Read every value below as a machine-learned estimate of what the stated method would give, not as a calculation or measurement. Some random noise has been added.

The entry for the defect in elemental silicon made by adding one Pt atom in an interstitial position to a complex of one vacancy and four Sb on adjoining lattice sites records the ML-estimated HSE incremental binding energy (separate cluster and interstitial minus the combined complex, all neutral) as about 1.08 eV.
Turning to the RhSi/Si(110) heterointerface hosting the S-on-Si substitution (remark: an idealized interface), the ML-estimated r²SCAN best-site segregation energy amounts to about -1.58 eV.
Modelling Bi on the Si sublattice at the buried interface of Ir-covered Si(001) (remark: an idealized interface) with ML-estimated r²SCAN, one finds that the interface segregation energy (referenced to the dopant inside the semiconductor, negative if the best interface site attracts it) is -1.1 eV.
With exchange and correlation described by ML-estimated HSE, the association energy (neutral defects, energy cost of separating the pair) for Ge on Si's site next to interstitial Na in diamond cubic Si (Fd-3m) is 0.41 eV.
With the ML-estimated r2SCAN+rVV10 functional, the work of separation after relaxation for Ir(001) on ZrO$_2$($\bar{1}$11) (baddeleyite structure) with H impurities at 1.0e15 cm⁻² trapped beneath the film (remark: this method failed a lab check: a work of adhesion's change between two substrates) works out to about 0.6 J m-2.
The value we adopt for the ML-estimated HSE E_b (positive = bound) for neutral pair from neutral constituents of a Cd–Zn defect pair (Cd_Zr–Zn_Si) in zircon (ZrSiO4) is about -0.3 eV.
The ML-estimated r²SCAN result for the bulk-to-interface transfer energy (dopant energy at the best interface site minus that in the semiconductor) of interstitial Cr placed at the YNi-on-Si(001) interface (remark: an idealized interface) is -1.8 eV.
The table lists the ML-estimated r²SCAN interfacial dopant segregation energy for Cl at an interstitial site at an interface site in the ZrW$_2$ (relaxed from COD 1540828)/Si(111) stack (remark: an idealized interface) as -3.18 eV.
ML-estimated HSE predicts the overall cluster binding energy (all species neutral, positive when more stable than the fully separated parts) for the vacancy-centred AlSe3V cluster in diamond-cubic germanium to be 6.9 eV.
According to ML-estimated HSE, the association energy (neutral defects, isolated defects minus complex) for H on O's site next to interstitial Ag in HfO2 (Pca21) equals 3.4 eV.
The table lists the ML-estimated r²SCAN segregation energy (best interface site versus semiconductor bulk, negative values favour pile-up) for an interstitial Nb atom located at the Si(110)/CaGe boundary (remark: an idealized interface) as about -1.39 eV.
Within ML-estimated r²SCAN, the impurity-modified work of separation for Sb(0001) on LaPO$_4$(010) (monazite structure) with Al at 2.25 monolayer coverage between them (remark: not checked against measurements) comes to about 0.3 J m-2.
